Properties predicted by machine learning for materials that may not exist (not calculations):

We ran ML-r²SCAN and r²SCAN+rVV10 on BaAg2TiSe3O (P1, No. 1) and found that its ion-clamped dielectric constant is 7.19.